crystal  method  remark  electron barrier from the first layer into the second layer [eV]
ZnS0.0625Te0.9375/In0.9375Al0.0625As heterojunction (substrate: InP(110))  ML-HSE06+SOC  this method failed a lab check  -1.33
Cd0.875Mg0.125Se0.25Te0.75/In0.625Ga0.375Sb heterojunction (substrate: InSb(001))  ML-HSE06+SOC  this method failed a lab check  -0.41
GaAs0.25Sb0.75/AlP0.75Sb0.25 heterojunction (substrate: InP(001))  ML-HSE06+SOC  this method failed a lab check  -0.28
Al0.25Ga0.75As0.6875P0.3125/Al0.1875Ga0.8125As heterojunction (substrate: GaAs(001))  ML-HSE06+SOC  this method failed a lab check  -0.18
In0.5625Al0.4375As0.5Sb0.5/AlAs0.4375Sb0.5625 on InP(001)  ML-HSE06+SOC  this method failed a lab check  0.19
In0.3125Al0.4375Ga0.25N/Al0.1875Ga0.8125N heterojunction (substrate: GaN(10−10))  ML-HSE06+SOC  this method failed a lab check  0.55
In0.75Al0.25As0.3125P0.125Sb0.5625/CdSe0.6875Te0.3125 heterojunction (substrate: MgS0.3125Te0.6875(001))  ML-HSE06+SOC  this method failed a lab check  -0.24
Al0.75Ga0.25As/Al0.5625Ga0.4375As0.9375Sb0.0625 heterojunction (substrate: Ge(001))  ML-HSE06+SOC  this method failed a lab check  0.11
Ge/Si0.96875Ge0.03125 heterojunction (substrate: Si0.75Ge0.25(110))  ML-HSE06+SOC  this method failed a lab check  -0.30
In0.625Al0.375As0.4375P0.5625/Mg0.125Cd0.875S heterojunction (substrate: GaAs(001))  ML-HSE06+SOC  this method failed a lab check  -0.67
In0.3125Ga0.6875As/Zn0.1875Cd0.8125S0.6875Se0.3125 heterojunction (substrate: GaP(001))  ML-HSE06+SOC  this method failed a lab check  -0.33
In0.125Al0.25Ga0.625P/In0.1875Al0.8125As0.375Sb0.625 on GaSb(001)  ML-HSE06+SOC  this method failed a lab check  0.78
MgS0.4375Se0.5625/Zn0.1875Cd0.8125S0.6875Se0.3125 heterojunction (substrate: In0.625Al0.375As(001))  ML-HSE06+SOC  this method failed a lab check  -1.21
AlAs/In0.5625Al0.4375P heterojunction (substrate: InP(001))  ML-HSE06+SOC  this method failed a lab check  0.06
In0.0625Al0.9375As/Ge0.96875Sn0.03125 on Si(110)  ML-HSE06+SOC  this method failed a lab check  0.10
Al0.1875Ga0.8125As0.375Sb0.625/In0.0625Al0.9375As0.3125Sb0.6875 heterojunction (substrate: GaSb(110))  ML-HSE06+SOC  this method failed a lab check  0.72